Machine-learning estimates, not calculations

surrogate HSE06 gives Be on In's site next to interstitial In in zinc-blende InP (space group F-43m) a binding energy Eb for (Be_In-In_i)^{••} from Be_In′ + In_i^{•••} (energy cost of separating the pair) of 1.83 eV. surrogate HSE06 gives the manganese–molybdenum complex (Mn_Ga–Mo_Ga) in beta-gallium oxide a binding energy Eb for (Mn_Ga-Mo_Ga)^{•••} from Mn_Ga^{•} + Mo_Ga^{••} (energy cost of separating the pair) of -0.27 eV.